Estimated by a model fitted to DFT

{"formula": "bcc Li(100) grown on orthorhombic FeP2(101)", "xc": "estimated r2SCAN+rVV10", "remark": "this method failed a lab check: work of separation", "work of separation [J/m²]": 2.3}
{"formula": "I4/mcm Zr2Ni(211) on Fm-3m Al(110)", "xc": "estimated r2SCAN+rVV10", "work of separation [J/m²]": 3.5}
{"formula": "Heusler Co2MnGe(110) grown on orthorhombic Sb2Se3(100)", "xc": "estimated r2SCAN+rVV10", "remark": "this method failed a lab check: work of separation", "work of separation [J/m²]": 1.7}
{"formula": "I4/mcm TiSb2(101) on Fm-3m YSe(100)", "xc": "estimated r2SCAN+rVV10", "work of separation [J/m²]": 1.2}
{"formula": "monoclinic Ir4Si5(001) grown on cubic MgRh2O4(100)", "xc": "estimated r2SCAN+rVV10", "remark": "this method failed a lab check: work of separation", "work of separation [J/m²]": 4}
{"formula": "tetragonal TaTe4(100) grown on cubic LaMg(111)", "xc": "estimated r2SCAN+rVV10", "work of separation [J/m²]": 3}
{"formula": "α2-Ti3Al(10-10) grown on β-Ta2N(11-2-1)", "xc": "estimated r2SCAN+rVV10", "work of separation [J/m²]": 4.3}
{"formula": "orthorhombic AuSn4(010) grown on L10 MnPt(101)", "xc": "estimated r2SCAN+rVV10", "work of separation [J/m²]": 1.9}
{"formula": "perovskite CaSnO3(010) grown on tetragonal AgGaSe2(101)", "xc": "estimated r2SCAN+rVV10", "work of separation [J/m²]": 0.6}
{"formula": "P21/c TaON(100) on R-3c NdAlO3(11-20)", "xc": "estimated r2SCAN+rVV10", "work of separation [J/m²]": 1.8}
{"formula": "I4/mmm Mn2Au(110) on P63mc CdS(0001)B", "xc": "estimated r2SCAN+rVV10", "remark": "this method failed a lab check: work of separation", "work of separation [J/m²]": 1.5}
{"formula": "C2/m TaAs2(20-1) on Fm-3m Co2FeAl(111)", "xc": "estimated r2SCAN+rVV10", "work of separation [J/m²]": 3.1}
{"formula": "hexagonal K3Sb(10-11) grown on hexagonal MoTe2(0001)", "xc": "estimated r2SCAN+rVV10", "work of separation [J/m²]": 0.3}
{"formula": "CsCl-type HoHg(100) grown on bcc Na(110)", "xc": "estimated r2SCAN+rVV10", "work of separation [J/m²]": 1.1}
{"formula": "tetragonal V3B2(100) grown on tetragonal KrF2(112)", "xc": "estimated r2SCAN+rVV10", "remark": "this method failed a lab check: work of separation", "work of separation [J/m²]": 7.5}
{"formula": "monoclinic Ni3Sn4(20-1) grown on AlB2-type YbSi2(11-20)", "xc": "estimated r2SCAN+rVV10", "work of separation [J/m²]": 1.9}